Surrogate-model predictions for materials that may not exist

## Ba3AgFe2O8 [#25]
ML-r2SCAN+U results
largest sphere-integrated spin magnetisation: 3.47 μB